Surrogate-model predictions

1. GaSb (F-43m), C migration by the interstitial mechanism, zinc-blende, charge +2: estimated r²SCAN migration barrier 0.65 eV
2. rock-salt MgO, Ge–H defect pair ($\mathrm{Ge_{Mg}}$–$\mathrm{H_{i}}$): ML-estimated HSE06 (remark: shallow levels aren't counted) transition level (+1/-1) above E$_{v}$ 4.93 eV
3. c-Si, Mg–Cu defect pair ($\mathrm{Mg_{Si}}$–$\mathrm{Cu_{i}}$): ML-estimated HSE06 (remark: shallow levels aren't counted) acceptor level (0/-1) below E$_{c}$ 0.72 eV
4. β-Si$_{3}$N$_{4}$, P–C defect pair ($\mathrm{P_{N}}$–$\mathrm{C_{i}}$): estimated HSE06 (remark: shallow levels aren't counted) double donor level (+2/+1) above E$_{v}$ 1.51 eV
5. HfZrO$_{4}$ (Pc), Na–Si defect pair ($\mathrm{Na_{Hf}}$–$\mathrm{Si_{Hf}}$), an ordered alloy: ML-HSE06 binding energy (positive means attraction) for Fermi energy at mid-gap 0.81 eV
6. wurtzite ZnO, Mo–Y defect pair ($\mathrm{Mo_{Zn}}$–$\mathrm{Y_{Zn}}$): estimated HSE06 binding energy (positive means attraction) for ($\mathrm{Mo_{Zn}}$-$\mathrm{Y_{Zn}}$)$^{••}$ from $\mathrm{Mo_{Zn}}^{•}$ + $\mathrm{Y_{Zn}}^{•}$ -0.35 eV
7. diamond-cubic C, diffusion of C-site Co via C vacancies, -1 charge state: estimated HSE06 migration barrier 7.27 eV
8. monoclinic ZrO2 (P21/c), Sr on Zr's site next to interstitial O: surrogate HSE06 (remark: shallow levels aren't counted) transition level (-2/-4) above E$_{v}$ 2.86 eV